Machine-learning estimates, not calculations

- Ni2Ge(001) (Pnma) on a LaNi2(100) (Fd-3m) substrate: ML-estimated r2SCAN+rVV10 separation work 3.46 J m-2
- As2Se3(010) (P2_1/c) on a NbRuSb(110) (F-43m) substrate: ML-estimated r2SCAN+rVV10 separation work 1.34 J m-2